Estimated by a model fitted to DFT

## C (space group No. 227), C-vacancy-assisted migration of C-site Ni, diamond-cubic, charge state 0
ML-predicted r2SCAN meta-GGA results
migration barrier: 6.67 eV